Values estimated by a neural network for known or invented materials (not simulated directly):

## C1 N2 V4 (Cmmm)
ML-r2SCAN meta-GGA results
volume dependence of the magnetic moment, ∂ln m/∂ln V: 8.27

## Ca1 F1 La1 O4 (P1)
ML-r2SCAN meta-GGA results
tensile modulus: 92 GPa

## Cd1 Cu2 O2 S2 Sn1 (Fmm2)
ML-r2SCAN+rVV10 and r2SCAN results
average energy of the polar longitudinal-optic modes: 34.6 meV

## HfSc4Zn18Cu (I4mm)
ML-r2SCAN meta-GGA results
optical reflectivity R at 450 nm: 53.2 %

## Bi2 Ga4 Rh5 (Immm)
ML-r2SCAN meta-GGA results
interband ε_2 at 5 eV: 8.8

## Ba2 Ge4 Ni3 Pd1 (P-4m2)
ML-r2SCAN meta-GGA results
optical reflectivity R at 550 nm: 51.1 %

## Li2PbMgSn2O8 (P43212)
ML-r2SCAN meta-GGA results
conduction-band effective mass parallel to the ab plane: 0.41 m₀

## Ca1 Cu1 Nb2 O7 (P2/c)
ML-r2SCAN shifted to the HSE06 gap results
static index of refraction (electronic only): 2.09

## MoIn14Co (Pnnm)
ML-r2SCAN meta-GGA results
largest local moment: 1.30 μ_B

## In2 La6 P12 Sc1 Y3 (Fmmm)
ML-r2SCAN meta-GGA results
resistivity–mean free path product (ρλ): 246 ×10⁻¹⁶ Ω m²

## Ir2 Mg2 Rh1 Sn1 Y3 (Pmmm)
ML-r2SCAN meta-GGA results
C12: 87 GPa

## N6 Nb1 Si2 Ta1 (P2_1)
ML-r2SCAN+SOC results
CB spin-splitting coefficient α: 0.0842 eV Å

## MgHfSb2F12 (P3)
ML-r2SCAN shifted to the HSE06 gap results
photon energy at which the direct absorption coefficient reaches 10 μm⁻¹: 6.40 eV

## Al3 Ge1 Pt4 Tb4 (P-42m)
ML-r2SCAN meta-GGA results
lowest-energy plasmon: 14.9 eV

## O9 Rh1 V3 (P6_3), at a temperature of 300 K
ML-r2SCAN meta-GGA results
κ_L at 100 nm grain size: 1.93 W/(m K)

## Ga2 In1 Ni9 (P4/mmm)
ML-r2SCAN meta-GGA results
interband ε_2 at 5 eV: 7.81